Approximate values from a learned model for real and hypothetical materials:

## CdSe(000$\bar{1}$)–LuSi interface
ML-r²SCAN results
interface energy: -1.11 J/m²

## Ge(111)–GdSi interface
ML-r²SCAN results
interface energy: -0.09 J/m²

## BeTe(110)–HfH$_2$ interface
ML-r²SCAN results
interface energy: 0.92 J/m²

## H-terminated diamond(001)–Mg$_2$Er interface
ML-r²SCAN results
interface energy: 1.12 J/m²

## O-terminated diamond(111)–ScGa interface
ML-r²SCAN results
interface energy: -6.61 J/m²

## CaSi on AlN(000-1)
ML-r²SCAN results
interface energy: 1.65 J/m²

## CdTe(001)–TiRe interface
ML-r²SCAN results
interface energy: 0.57 J/m²

## diamond(110)–NbPt$_2$ interface
ML-r²SCAN results
interface energy: 4.42 J/m²

## Fe3Pt on ZnTe(001)
ML-r²SCAN results
interface energy: 1.94 J/m²

## CdSe(0001)–Nb$_3$Au interface
ML-r²SCAN results
interface energy: 0.35 J/m²

## Si(111)–Ti$_5$Sn$_3$ interface, with Ir segregated at the interface
ML-r²SCAN results
interface energy: -0.45 J/m²

## GaAs(110)–HfPd$_3$ interface
ML-r²SCAN results
interface energy: 1.15 J/m²

## diamond(001)–Fe$_3$Si interface
ML-r²SCAN results
interface energy: 4.56 J/m²

## Si(111)–RuAl interface
ML-r²SCAN results
interface energy: 0.20 J/m²

## NbIr on GaN(10-10)
ML-r²SCAN results
interface energy: 1.43 J/m²

## CdS(0001)–Ti$_3$SiC$_2$ interface
ML-r²SCAN results
interface energy: -2.19 J/m²

## TiAl on SiGe(110)
ML-r²SCAN results
interface energy: 0.36 J/m²

## InAlP$_2$(001)–ScGa$_2$ interface
ML-r²SCAN results
interface energy: 0.03 J/m²

## BAs(001)–Tm interface
ML-r²SCAN results
interface energy: -1.77 J/m²

## AlGaN$_2$(10$\bar{1}$0)–Hf$_2$Ni interface
ML-r²SCAN results
interface energy: -0.94 J/m²

## ZnSe(001)–ZrRu interface
ML-r²SCAN results
interface energy: 0.50 J/m²

## IrGa on Cd2SeTe(001)
ML-r²SCAN results
interface energy: 0.72 J/m²

## 3C-SiC(001)–PtGe interface
ML-r²SCAN results
interface energy: 0.83 J/m²

## CdS(0001)–ErSb interface
ML-r²SCAN results
interface energy: -1.28 J/m²